Estimates, from a fitted model

# ML-estimated refractive index; ML-estimated low-frequency dielectric constant; ML-estimated energy of formation [eV/atom]; ML-estimated E_g [eV]; ML-estimated bulk modulus [gigapascals]
H6Pt2Pb7O14, 2.3 22.1 -1.0 2.08 46
Cd2Cl2O3Ti [P4/nmm], 2.0 12.3 -2.0 3.42 57
Sr3N2, 2.6 16.7 -0.70 0.99 61
Br2H8Cd2S3O12, 1.6 6.9 -1.2 5.58 28
Ho2CO4, 1.9 11.6 -3.2 5.11 130
Sr2Tl2Se3O12, 1.8 9.8 -1.5 4.05 46
ErYb2NaS3Se2, 2.4 13.3 -2.0 1.91 55
AgMgSF, 2.1 18.9 -1.8 2.92 74